Machine-learning estimates, not calculations

ZnGaInO4 (P2/m), pair made of Ca incorporated on the In sublattice and a Ga vacancy defect, long-range-ordered alloy by ML-HSE06 -> pairing energy for (Ca(In)–v(Ga))⁰ formed from Ca(In)⁰ + v(Ga)⁰ (> 0 is attractive) 0.98 eV